Surrogate-model predictions

At the ML-predicted HSE06 level, O on N's site next to Te on N's site in β-Si3N4 (remark: shallow levels aren't counted) shows a location of ε(0/-2) above the valence band edge of 4.53 eV.

At the ML-predicted HSE06 level, one Cr atom in an interstitial position next to a single O atom replacing N in wurtzite GaN shows an association energy for O_N(+1) + Cr_i(0) + e⁻ → O_N–Cr_i(0) of 0.37 eV.

At the estimated r2SCAN level, mobile interstitial Co carrying total charge -1 in AlAs (zinc-blende) shows a kinetic barrier to long-range diffusion of 0.64 eV.

According to ML-predicted HSE06, substitutional Nb on the Ca sublattice diffusing with a Ca vacancy in the +1 charge state in CaF2 (fluorite-type) has a migration barrier of 2.87 eV.

According to surrogate HSE06, the W interstitial [+5] in SnO2 (rutile) has a migration barrier of 1.49 eV.

At the ML-HSE06 level, a nearest-neighbor pair of yttrium on the zirconium site and a barium atom occupying a zirconium site in monoclinic ZrO2 shows a pair binding energy (Ba_Zr(+1) + Y_Zr(0) → Ba_Zr–Y_Zr(+1)) of 0.44 eV.

At the ML-estimated HSE06 level, the nearest-neighbour pair of the As_B substitutional defect and Se on the N sublattice in h-BN [P63/mmc] (remark: shallow levels aren't counted) shows a ε(+1/-1) − E_V of 3.87 eV.

At the ML-estimated HSE06 level, a complex of P on the W site and an extra, interstitial K atom in bulk 2H-WS2 shows a binding energy (positive if they attract) (P_W(-1) + K_i(+1) → P_W–K_i(0)) of 0.76 eV.

At the surrogate HSE06 level, the N_O-P_Ge complex in rutile GeO2 [P42/mnm] shows an energy gain upon N_O(+5) + P_Ge(+1) → N_O–P_Ge(+6) of -0.65 eV.

At the ML-r2SCAN level, La atom at an interstitial site, q = +3 in CdTe (zinc-blende) shows a kinetic barrier to long-range diffusion of 1.14 eV.

At the ML-estimated HSE06 level, Bi substituting for Si next to a Na_i interstitial in silicon shows a pair binding energy for a Fermi level at the conduction band's bottom of 0.18 eV.

At the surrogate HSE06 level, Sr on Si's site next to interstitial F in alpha-quartz SiO2 shows a pair binding energy at total charge -1 of 2.01 eV.

According to ML-estimated HSE06, Sn on Ce's site next to Sr on Ce's site in ceria (CeO2) [Fm-3m] has a fixed-charge binding energy for Sn_Ce(+1) + Sr_Ce(0) → Sn_Ce–Sr_Ce(+1) of 0.68 eV.

According to estimated r2SCAN, vacancy-assisted La on Si sites (with V_Si) in the +3 charge state in SiC [F-43m] (3C) has a migration energy of 5.94 eV.

According to ML-estimated HSE06, the nearest-neighbour pair of the N_i defect and Sb occupying one Ga site in monoclinic Ga2O3 (remark: shallow levels aren't counted) has a position of the +1/-1 level above the VBM of 3.79 eV.

According to ML-predicted HSE06, the C-on-Si substitution directly beside a single Li interstitial in SiGe, ordered as zinc blende (the real alloy is random) (remark: shallow levels aren't counted) has a +1/-1 ionization level above the VBM of 1.09 eV.

At the ML-estimated HSE06 level, the W_In-Cl_i complex in bixbyite In2O3 [Ia-3] shows a fixed-charge binding energy for W_In(+3) + Cl_i(+1) + 2 e⁻ → W_In–Cl_i(+2) of -0.29 eV.

At the ML-r2SCAN level, Cl migration by the interstitial mechanism in MgO [Fm-3m] (rock-salt, charge -1) shows a rate-limiting migration barrier of 1.48 eV.

At the ML-estimated HSE06 level, a complex of Na at an interstitial site and the Sn-on-C substitution at nearest-neighbour separation in diamond shows a fixed-charge binding energy (q = +1) of 0.03 eV.

At the ML-HSE06 level, the C interstitial directly beside the H_i defect in zinc-blende GaAs [F-43m] shows a reaction energy gain for C_i(-1) + H_i(+1) → C_i–H_i(0) of 1.87 eV.

At the estimated HSE06 level, the nearest-neighbour pair of Fe occupying one Zr site and Al substituting for Zr in HfZrO4 [Pc] (an ordered alloy) (remark: shallow levels aren't counted) shows a location of ε(-4/-5) above the valence band edge of 5.51 eV.

At the ML-HSE06 level, the 1NN complex of an interstitial Na atom with the Na_i defect in orthorhombic Si2N2O shows a binding energy when E_F lies at the valence band's top of -0.62 eV.

At the ML-HSE06 level, Mg in place of one Zn atom beside Ga at an In site in InGaZnO4 [P2/m] (an ordered alloy) shows a binding energy of the neutral pair of 0.01 eV.

At the surrogate r2SCAN level, substitutional Mo on the Si sublattice diffusing with a Si vacancy in TiSi2 [Fddd] (C54) shows a migration barrier of 1.92 eV.